Estimated by a model fitted to DFT

Within ML-r2SCAN+rVV10, hexagonal BN(0001) on an Al4CO4(110) substrate is found to have a work of separation W_sep of 0.39 J m-2.
Within ML-r2SCAN+rVV10, Ba(110) on LaAlO3(11−20) (rhombohedral perovskite structure) (remark: this method failed a lab check: a work of adhesion's change between two substrates) is found to have a work of separation W_sep of 0.93 J m-2.
Within ML-r2SCAN+rVV10, Pt2Ge(10-11) on a Ti(0001) substrate is found to have a work of separation W_sep of 4.78 J m-2.
MoP(10-11) on a Ti3B4(001) substrate was studied in ML-r2SCAN+rVV10, where its work of separation W_sep equals 4.04 J m-2.